Estimated by a model fitted to DFT

Task: estimate the ML-predicted r²SCAN+rVV10 result for Fm-3m Au(111) on Pnma TiB(101).
Answer: work of separation 4.16 J/m2